Bi (0001) bonded to Mo2N (100) (anti-anatase structure) by ML-r2SCAN+rVV10 (remark: this method failed a lab check) → work of separation 1.31 J/m2
Pd6GaGe(102) surface (I-42m) by ML-DFT-r2SCAN → specific surface energy 1.41 J/m2
amorphous Sc0.6Sr0.4O0.91S0.39 on GaN by ML-r2SCAN with hybrid band edges (remark: a learned potential made the glass; this method failed a lab check) → electron barrier height 1.61 eV
Mn4Zn7Se2S9 (P1), at 300 K by ML-DFT-r2SCAN → phonon thermal conductivity of the isotopically pure crystal 12.4 W/m·K
Na2MgZr2Se6 (C2/m) by ML-r2SCAN+rVV10 → hole eff. mass 0.64 m₀
boron in nickel at 750 K by ML-DFT-r2SCAN → free energy change per solute atom on segregation from the bulk to grain boundaries -1.60 eV
interface of β-Al1.25In0.5Ga0.25O3 with β-(Al0.75In0.25)2O3, coherently strained to (010)-oriented β-Al1.25Ga0.75O3 by an ML model of a dielectric-dependent hybrid + spin-orbit coupling (remark: this method failed a lab check) → VBO (β-Al1.25In0.5Ga0.25O3 − β-Al1.5In0.5O3) 0.12 eV
bilayer AlGeS by ML-r2SCAN+rVV10 (remark: this method failed a lab check) → work of separation 0.249 J/m2
amorphous Ga0.6Zr0.4O1.7/GaSb insulator-semiconductor interface by ML-r2SCAN with hybrid band edges (remark: a learned potential made the glass; this method failed a lab check) → electron barrier height 1.12 eV
Hf5Ge3Si(10-10) surface (P63/mcm) by ML-DFT-r2SCAN → specific surface energy 1.75 J/m2
AgTaP2S6 (P2/c), neutral Ag-site vacancy, Ag-rich by ML-r2SCAN+rVV10 → defect formation enthalpy ΔHf 0.91 eV
FrRb3H4 (P-4m2) by ML-r2SCAN+rVV10 → conduction-band effective mass 0.54 m₀
Sm7Zn5In7Ga4Ru7(102) surface (P4/nmm) by ML-DFT-r2SCAN → specific surface energy 1.37 J/m2
Ca2MgTaSiN5 (Cmcm) by ML-DFT-HSE06 → ε_inf 5.57
amorphous 48.1B2O3-28.1MgO-23.7GeO2 (mol%) by ML-r2SCAN+rVV10 (remark: a learned potential made the glass) → elastic modulus 50.1 GPa
Pm-3m PbTiO3 (110) covered by F-43m GaSb (110) by ML-r2SCAN+rVV10 with HSE06 band edges → VBO (GaSb − PbTiO3) 2.47 eV